- RhPb2 on ZnTe(110): ML-r²SCAN with HSE06 band edges (remark: this method failed a lab check) barrier height ΦBn 1.24 eV